Learned estimates of DFT results for real and hypothetical materials

MgCoCu2F8 in #125 / ML-r2SCAN+U / effective mass (holes): 16 m0
AcThPaO6 in Imm2 / ML-DFT-r2SCAN / effective mass (holes): 1.9 m0
PbIF in #62 / ML-r2SCAN+rVV10 / effective mass (holes): 1.1 m0
K7Cd4As8HO28 in #8 / ML-DFT-r2SCAN / effective mass (holes): 9 m0